Approximate values: calculated results with some random noise added.

Our approximate HSE06 estimate of the metastable triple donor level (3+/2+) below E<sub>c</sub> for a nearest-neighbor C<sub>O</sub>–Cl<sub>O</sub> pair in baddeleyite (zirconia) (remark: a level of C_O–Cl_O may be missing) is 2.4 eV.
Within the approximate HSE06 approximation, the metastable triple donor level (3+/2+) below E<sub>c</sub> for a nearest-neighbor Cl<sub>O</sub>–Sr<sub>Zr</sub> pair in baddeleyite (zirconia) takes the value about 4.07 eV.
For a system consisting of a nearest-neighbor N<sub>O</sub>–V<sub>O</sub> pair in bixbyite indium oxide (#206) (remark: the host may rearrange around N_O–v_O(+6); N_O–v_O(+6) may not be converged), the approximate HSE06 metastable transition level (6+/5+) below E<sub>c</sub> is about 1.82 eV.
For a system consisting of a nearest-neighbor S<sub>O</sub>–Y<sub>Hf</sub> pair in m-hafnium oxide (remark: the host may rearrange around S_O–Y_Hf(+5); S_O–Y_Hf(+5) may not be converged; a level of S_O–Y_Hf may be missing), the approximate HSE06 metastable transition level (5+/4+) below E<sub>c</sub> is 3.30 eV.
According to approximate HSE06, the metastable transition level (3-/4-) below E<sub>c</sub> for a nearest-neighbor Ca<sub>Hf</sub>–Sn<sub>Hf</sub> pair in monoclinic hafnium oxide (remark: some electrons of Ca_Hf–Sn_Hf(-4) may be the host's own) equals 0.72 eV.
We report the approximate HSE06 metastable double donor level (2+/+) below E<sub>c</sub> for a nearest-neighbor C<sub>N</sub>–Cd<sub>Ga</sub> pair in wurtzite gallium nitride (#186) as about 1.1 eV.
In the case of a nearest-neighbor C<sub>B</sub>–O<sub>N</sub> pair in zinc-blende boron nitride (remark: C_B–O_N(-3) has rearranged away from the named sites; some electrons of C_B–O_N(-3) may be the host's own), the metastable triple acceptor level (2-/3-) below E<sub>c</sub> from approximate HSE06 is 0.54 eV.
As for a nearest-neighbor P<sub>Si</sub>–H<sub>i</sub> pair in tetragonal zirconium silicate (ZrSiO<sub>4</sub>) (#141), the metastable donor level (+/0) below E<sub>c</sub> with approximate HSE06 comes out at about 3.16 eV.
This section concerns As on N's site next to B on Ga's site in wurtzite GaN (P63mc) (remark: As_N–B_Ga(+4) may not be converged), whose metastable transition level (4+/3+) below E<sub>c</sub> in approximate HSE06 is about 2.14 eV.
With approximate HSE06, the metastable acceptor level (0/-) below E<sub>c</sub> for Sn on Si's site next to interstitial K in α-quartz SiO2 (P3221) (remark: the host may rearrange around Sn_Si–K_i(0); the host may rearrange around Sn_Si–K_i(-1)) is about 4.2 eV.
With approximate HSE06, the metastable donor level (+/0) below E<sub>c</sub> for a nearest-neighbor Si<sub>Al</sub>–Zr<sub>Al</sub> pair in corundum (alumina) is 3.1 eV.
If you need the metastable double acceptor level (-/2-) below E<sub>c</sub> for a nearest-neighbor Ge<sub>La</sub>–Zr<sub>La</sub> pair in hexagonal lanthanum oxide (#164), approximate HSE06 gives 1.0 eV.
If approximate HSE06 is used for a nearest-neighbor Ta<sub>Hf</sub>–V<sub>Hf</sub> pair in monoclinic HZO (HfZrO<sub>4</sub>) (#7, alloy in an ordered configuration), the resulting metastable triple acceptor level (2-/3-) below E<sub>c</sub> is about 4.30 eV.
Based on approximate HSE06, the metastable acceptor level (0/-) below E<sub>c</sub> for a nearest-neighbor Al<sub>Hf</sub>–La<sub>Hf</sub> pair in m-hafnium oxide (remark: the host may rearrange around Al_Hf–La_Hf(0)) is estimated at about 4.1 eV.
For the metastable transition level (4-/5-) below E<sub>c</sub> of a nearest-neighbor V<sub>Hf</sub>–H<sub>i</sub> pair in zircon-type hafnium silicate (remark: v_Hf–H_i(-5) may not be converged), approximate HSE06 yields about 1.63 eV.
The approximate HSE06 number for the metastable double acceptor level (-/2-) below E<sub>c</sub> of a nearest-neighbor Sc<sub>Hf</sub>–Y<sub>Hf</sub> pair in monoclinic HZO (HfZrO<sub>4</sub>) (#7, alloy in an ordered configuration) is 4.77 eV.
